Surrogate-model predictions for known or invented materials:

Calculations on Ba2CuP2 (C2/m) with ML-r²SCAN+D4 yield a ΔH_f of -0.99 eV/atom.
With ML-DFT (r2SCAN), we obtain for LiTbBe3O5 (P-3m1) a ΔH_f of -2.97 eV/atom.